Output of a DFT surrogate for known or invented materials (not first-principles results).

Si2Ag6Au (P-3m1)
functional: ML-DFT (r2SCAN)
Ranganathan–Ostoja-Starzewski anisotropy index: 3.7

orthorhombic Eu<sub>10</sub>Dy<sub>3</sub>Ga<sub>8</sub>Pd<sub>4</sub>Rh<sub>3</sub> (Immm)
functional: ML-DFT (r2SCAN)
Ranganathan–Ostoja-Starzewski anisotropy index: 0.31